Estimates for ideal, clean interfaces

[ML-estimated r2SCAN+rVV10] tetragonal AgGaS2(101) grown on cubic Li2Se(110): work of separation (WoS) = 0.9 J/m2
[ML-estimated r2SCAN+rVV10] hexagonal LaGa2(0001) grown on hexagonal NbN(10-10): work of separation (WoS) = 2.9 J/m2
[ML-estimated r2SCAN+rVV10] cubic ScB12(110) grown on cubic YB12(110): work of separation (WoS) = 6.2 J/m2
[ML-estimated r2SCAN+rVV10] fcc Th(110) grown on rhombohedral KTbS2(10-14) (remark: this method failed a lab check: work of separation): work of separation (WoS) = 1.3 J/m2
[ML-estimated r2SCAN+rVV10] cubic NdSe(100) grown on rock-salt TbAs(100): work of separation (WoS) = 1.6 J/m2
[ML-estimated r2SCAN+rVV10] cubic LuMg(110) grown on orthorhombic Zr3AlN(021): work of separation (WoS) = 3.1 J/m2
[ML-estimated r2SCAN+rVV10] cubic SrS(100) grown on cubic CdSe(110): work of separation (WoS) = 0.6 J/m2
[ML-estimated r2SCAN+rVV10] Pa-3 MgSe2(110) on F-43m YPtSb(110): work of separation (WoS) = 1.6 J/m2
[ML-estimated r2SCAN+rVV10] tetragonal MoSi2(001) grown on hexagonal YCu5(11-21): work of separation (WoS) = 3.7 J/m2
[ML-estimated r2SCAN+rVV10] Im-3m Ra(110) on Pnma ZrGe(010): work of separation (WoS) = 1.6 J/m2
[ML-estimated r2SCAN+rVV10] Pnnm CaCl2(110) on P42/mnm MnF2(101): work of separation (WoS) = 0.6 J/m2
[ML-estimated r2SCAN+rVV10] orthorhombic BiVO4(010) grown on rhombohedral ZnSnF6(01-12): work of separation (WoS) = 0.8 J/m2
[ML-estimated r2SCAN+rVV10] I41/amd CaCrO4(100) on Pmn21 Cu2MgSiS4(010): work of separation (WoS) = 0.6 J/m2
[ML-estimated r2SCAN+rVV10] tetragonal MnO2(110) grown on cubic ScNiBi(110): work of separation (WoS) = 2.5 J/m2
[ML-estimated r2SCAN+rVV10] β-WP2(010) grown on trigonal CaZn2As2(10-11) (remark: this method failed a lab check: work of separation): work of separation (WoS) = 0.7 J/m2
[ML-estimated r2SCAN+rVV10] cubic Fe(110) grown on tetragonal Ba4As2O(001) (remark: this method failed a lab check: work of separation): work of separation (WoS) = 1.4 J/m2